# Estimates from a network trained on simulations

Calculations on RbLu(CO3)2 (R-3) with ML-r²SCAN yield an electron effective mass of 1.02 mₑ. Calculations on Ti₂₃MnO₄₈ (Cm) with ML-r2SCAN+U yield an electron effective mass of 10.1 mₑ. With ML-r²SCAN, we obtain for K3IO5 (Cmcm) an electron effective mass of 0.68 mₑ. With ML-r2SCAN+U+rVV10, we obtain for Ti2MgBr6 (R-3) an electron effective mass of 10.8 mₑ. With ML-r2SCAN+rVV10, we obtain for GdNaSeS (P2₁2₁2₁) an electron effective mass of 1.10 mₑ. Calculations on InCdLiAsP (Pmm2) with ML-r2SCAN, without spin-orbit coupling yield an electron effective mass of 0.076 mₑ. With ML-r2SCAN+rVV10, we obtain for C₁₁H₁₁ClN₂O₆S (P1̄) an electron effective mass of 8.0 mₑ. Calculations on C8H20N2O10 (P21/c) with ML-r2SCAN+rVV10 yield an electron effective mass of 8.3 mₑ. Calculations on AcKSiS₄ (P2₁/m) with ML-r2SCAN+rVV10 yield an electron effective mass of 1.02 mₑ. With ML-r²SCAN, we obtain for Pd₅Ba₆O₁₅ (C2) an electron effective mass of 6.6 mₑ. Calculations on EuLi₂GeS₄ (I4̄2m) with ML-r²SCAN yield an electron effective mass of 0.58 mₑ. Calculations on C₄H₁₁GdN₂S₂ (P2₁/c) with ML-r2SCAN+rVV10 yield an electron effective mass of 19.7 mₑ.